Every entry in this file is a machine-learned estimate of what the listed functional would return, not a calculated or measured result. Some random noise has been added.

The association energy for neutral pair from neutral constituents (energy released on pairing) for a C interstitial defect complexed with an Ag interstitial defect in Si, according to surrogate HSE06 hybrid DFT, is 1.2 eV.
Density functional theory with surrogate HSE06 hybrid DFT puts the association energy (neutral pair from neutral constituents, positive if bound) for the H–Co complex (Hᵢ–Co_Si) in Si at about 2.2 eV.
For Ni at an interstitial site bound to a single PV defect in germanium, the interstitial binding energy (relative to the existing neutral cluster and a distant neutral interstitial, positive if bound) at the surrogate HSE06 hybrid DFT level of theory is 3.3 eV.
The binding energy of the complex (energy released on pairing) for neutral pair from neutral constituents for a complex of a zirconium interstitial and a scandium interstitial (Zr_i–Sc_i) in zinc-blende SiGe (an ordered alloy), according to surrogate HSE06 hybrid DFT, is 1.2 eV.
With the surrogate HSE06 hybrid DFT functional, the interstitial-to-cluster binding energy for the defect in germanium made by adding interstitial Ti to the Be3V cluster (remark: all defects neutral) works out to about 2.0 eV.
If you need the cluster binding energy (isolated neutral vacancy and dopants minus the neutral cluster) for the S3BeV cluster in diamond cubic Si, surrogate HSE06 hybrid DFT gives 10.12 eV.
The surrogate HSE06 hybrid DFT value of the incremental binding energy (separate cluster and interstitial minus the combined complex, all neutral) for one Na atom in an interstitial position held at a vacancy whose nearest neighbours include three Ga in elemental silicon-I is 2.4 eV.
When an interstitial Ta atom complexed with a S substitutional on Ge in zinc-blende SiGe (an ordered alloy) is treated with surrogate HSE06 hybrid DFT, the binding energy (energy released on pairing) for neutral pair from neutral constituents is about 1.3 eV.
We consider a vacancy decorated with two Si and one Se on adjacent substitutional sites in diamond-cubic germanium (remark: all defects neutral), for which the surrogate HSE06 hybrid DFT total binding energy is 2.4 eV.
We report the surrogate HSE06 hybrid DFT binding energy of the complex for neutral defects (positive if bound) for an interstitial gold atom paired with an interstitial chlorine atom in diamond-cubic germanium (Fd-3m) as about 1.4 eV.
With surrogate HSE06 hybrid DFT, the interstitial trapping energy for the defect in α-Ge made by adding an interstitial S atom to a vacancy decorated with four Ga on adjacent substitutional sites (remark: all defects neutral) is 5.8 eV.
When substitutional Au on the Ge site paired with substitutional S on the Si site (AuGe–SSi) in zincblende SiGe (#216, ordered alloy structure) is treated with surrogate HSE06 hybrid DFT, the association energy (positive means attraction) for neutral defects is 1.51 eV.
